| Crystal | Method | Remark | Work of separation [J/m²] |
|---|---|---|---|
| 2L-PdI₂O₆ | ML-r2SCAN+rVV10 | this method failed a lab check | 0.803 |
| bilayer SiAs2 | ML-r2SCAN+rVV10 | this method failed a lab check | 0.291 |
| 2L-SbAsO₄ | ML-r2SCAN+rVV10 | this method failed a lab check | 0.436 |
| 2L-MoO₂I₂ | ML-r2SCAN+rVV10 | this method failed a lab check | 0.256 |